* triclinic Ba2LaZr2Sc2BiO12 (P-1): ML-r2SCAN direction-averaged coefficient of linear thermal expansion (CLTE) at 300 K 8.4 ×10⁻⁶ K⁻¹
* orthorhombic Eu2O2(TeO3) (Aem2), (100) slab: an ML model of the study of adsorption in HSE06+D4 (starting from r2SCAN's structures) O adsorption energy (HSE06+D4) 3.27 eV
* Ge3Sb2Pb4SeO14 (Amm2): ML-r2SCAN estimated band gap 2.06 eV
* trigonal ZrRh2Al3 (P-3m1): ML-r2SCAN shear modulus 69 GPa
* 1L-BiOI supported on Pt3Sn (111): ML-r2SCAN+rVV10 work per unit area to rigidly separate the interface 0.38 J m-2
* germanium-silicon-tellurium glass (4 at.% Ge, 11 at.% Si and 85 at.% Te): ML-r2SCAN with HSE06's shift (remark: a learned potential made the glass; this method failed a lab check) estimated Tauc optical gap 0.66 eV
* BaSi6/3C-SiC (110): ML-r2SCAN with HSE06 band edges (remark: this method failed a lab check) Schottky barrier height for electrons 0.41 eV
* orthorhombic K2Pb2Te3 (Pnma): ML-evGW0 estimated band gap 1.78 eV
* ZrSn on amorphous ZrO2: ML-r2SCAN (remark: a learned potential made the glass; this method failed a lab check) effective metal work function 3.76 eV
* Ba4SnSb4 (P42/nmc): ML-r2SCAN+rVV10 bulk modulus 31.6 GPa
* orthorhombic Rb2CdGeS4 (Pmn21), H interstitial: an ML model of the study of a defect (r2SCAN, against HSE06's band edges) (remark: further charges may be stable) defect formation energy E_f (EF at midgap, most favorable chemical potentials) 1.30 eV
* 1L-ZrS2 supported on Ag (111): ML-r2SCAN+rVV10 with HSE06 band edges (remark: this method failed a lab check) Schottky barrier height for electrons 0.29 eV
* tetragonal LiInTe2 (P4/mnc), (111) slab, from the bulk band edges: ML-r2SCAN+rVV10 E_vac − E_VBM 5.52 eV
* amorphous Si56Zn29Ti15 oxide: ML-r2SCAN (remark: a learned potential made the glass) static relative permittivity εr 7.30
* Mg2ScNpO8 (Cmmm): ML-HSE06 estimated band gap 2.32 eV
* triclinic Cs3AlSb2I9Br9 (P1): ML-r2SCAN+rVV10 bulk modulus 9.7 GPa